The following values are all machine-learning estimates of the named functional's results, rather than calculations or measurements. Some random noise has been added.

The ML-estimated r2SCAN functional places the relaxed work of separation (impurity left on the energetically preferred surface) for the Mg(0001)/TiN(001) (rock salt structure) boundary decorated with B at a coverage of 0.56 ML (remark: not checked against measurements) at 1.52 J/m².
Note that the ML-estimated r2SCAN relaxed work of separation for Mo(110) deposited over C at 3.8 atoms per nm² on C-ended ζ-Fe2N-type W2C(110) (remark: not checked against measurements) is 3.47 J/m2.
Property: relaxed interfacial work of separation; system: the interface between Ir(111) and rhenium diboride-type ReB2(10-10) containing H at 4.6 atoms per nm² (remark: this method has passed no lab check, and failed one on pairs that react); ML-estimated r2SCAN+rVV10 value: about 3.58 J/m2.
At the ML-estimated r2SCAN level, the work of separation (relaxed, with the impurity staying on whichever surface gives the lower energy) for GeO2(101) (rutile structure) coated with Ag(111), with 1.4e15 atoms/cm² of N at the boundary (remark: not checked against measurements) is 0.0 J/m2.
In this work, the relaxed interfacial work of separation for CuAu(101) on Co2Si-type Ni2Si(210) with 12.9 atoms/nm² of N where the two meet (remark: this method has passed no lab check, and failed one on pairs that react) at the ML-estimated r2SCAN+rVV10 level is 0.2 J/m2.
Note on a layer of Nb(110) on a substrate of corundum-type Al2O3(11-20) with an amount of S equivalent to 0.80 ML sandwiched between them (remark: not checked against measurements): relaxed work of separation (impurity left on the energetically preferred surface) with ML-estimated r2SCAN is 0.1 J/m².
For Pt(111) deposited over Cl at a dose of 6.3e14 cm^-2 on TiSi-ended Ti5Si3(0001) (Mn5Si3 structure) (remark: not checked against measurements), ML-estimated r2SCAN gives the relaxed work of separation (impurity left on the energetically preferred surface) as about 0.2 J/m2.
For the Sn(100)/C49-type HfSi2(111) stack with 7.0e14 Al atoms per square centimetre between the layers (remark: not checked against measurements), ML-estimated r2SCAN gives the relaxed separation energy per unit area as about 1.1 J/m².
As for the interface between Co(0001) and rock salt-type BaO(001) containing N at 9.2 atoms per nm² (remark: this method failed a lab check: a work of adhesion's change between two substrates), the relaxed work of separation with ML-estimated r2SCAN+rVV10 comes out at 1.2 J/m2.
The short answer is that the ML-estimated r2SCAN relaxed adhesion energy (work per area to split the interface, minimized over which surface keeps the impurity) for CaF2(111) (fluorite structure) covered first with H at a dose of 5.9e14 cm^-2 and then with Cr(110) (remark: not checked against measurements) is about 0.28 J/m².
